# Approximate values from a learned model for real and hypothetical materials (not simulated directly)

β-ScY0.25Ga0.75O3/β-Al0.5In0.25Ga1.25O3 on β-In0.25Ga1.75O3(010) by an ML model of a dielectric-dependent hybrid+SOC (remark: this method failed a lab check) => hole barrier from the first layer into the second -0.02 eV
Mo3Ga on InAs(001) by ML-r2SCAN with HSE06 band edges (remark: this method failed a lab check) => electron barrier -0.36 eV
La0.5Bi0.5Al0.25Sc0.75O3/KTaO3 heterostructure (substrate: KNbO3(001)) by an ML model of a dielectric-dependent hybrid+SOC (remark: this method failed a lab check) => electron barrier from the first layer into the second -0.92 eV
PrInO3 (space group Pnma), Cu on In's site by ML-r2SCAN with HSE06 band edges (remark: further charges may be stable; 4f levels left out) => transition level above valence band (0/-1) 2.17 eV